Machine-learning estimates (not calculations)

Within ML-r²SCAN+rVV10, Zn9PC3Cl3O16 in P2_1/m is found to have a predicted band gap Eg of 3.6 eV.

Within ML-r2SCAN meta-GGA, Ru5Nb2ZrB2 in Cmmm is found to have a predicted band gap Eg of 0.0 eV.

V4Hf7P2O24 in C2/m was studied in ML-r²SCAN+rVV10, where its predicted band gap Eg equals 0.9 eV.

Within ML-r2SCAN meta-GGA, Pt10Sn2Zn10Sr4Ba in P4mm is found to have a predicted band gap Eg of 0.0 eV.

RuTlSr2O6 in P1 was studied in ML-r2SCAN meta-GGA, where its predicted band gap Eg equals 0.8 eV.

Pd2Sc2Si in C2/c was studied in ML-r2SCAN meta-GGA, where its predicted band gap Eg equals 0.0 eV.

Within ML-r²SCAN+rVV10, ordered SrTe0.5S0.5 in R3m is found to have a predicted band gap Eg of 2.0 eV.

SnZnS in Pmmn was studied in ML-r²SCAN+rVV10, where its predicted band gap Eg equals 0.0 eV.

dicobalt germanide (Co2Ge) in C2/m was studied in ML-r2SCAN meta-GGA, where its predicted band gap Eg equals 0.0 eV.

Within ML-r²SCAN+rVV10, LiVO4H2 in P1 is found to have a predicted band gap Eg of 3.5 eV.

Al4NiFe2Mn in R-3m was studied in ML-r2SCAN meta-GGA, where its predicted band gap Eg equals 0.0 eV.

Within ML-r2SCAN meta-GGA, Ga3Pr5 in P4/ncc (remark: 4f levels left out) is found to have a predicted band gap Eg of 0.0 eV.